Predictions of a model fitted to DFT for known or invented materials.

P-4m2 Si3Ge(112) [diamond structure (110)] on I-42d AgAlS2(101), fit 2 by ML-r2SCAN+rVV10 with HSE06 band edges → valence band offset ΔEv (positive if lower in AgAlS2) 1.60 eV
triclinic calcium pyrovanadate (101) with a trigonal lanthanum oxyselenide (01-11) overlayer, coincidence cell 3 by ML-r2SCAN+rVV10 with HSE06 band edges → valence band offset ΔEv (positive if lower in Ca2V2O7) 2.53 eV
trigonal SrMg2Bi2(0001) with an orthorhombic praseodymium scandate (100) overlayer by ML-r2SCAN+rVV10 with HSE06 band edges (remark: 4f levels left out) → valence band offset ΔEv (positive if lower in SrMg2Bi2) -4.10 eV
P42/mnm SnO2(110) on C2/m P2S3(001) by ML-r2SCAN+rVV10 with HSE06 band edges → valence band offset ΔEv (positive if lower in P2S3) -2.79 eV